Surrogate-model predictions

At the estimated r2SCAN level, O_Si–V_Si pair, q = +1 in SiC (F-43m) (3C) shows a hopping barrier for long-range diffusion of 6.85 eV.